Within ML-r²SCAN+rVV10, the (110) surface of MgCd3Sb8 (C222) is found to have an ionization potential of 4.69 eV.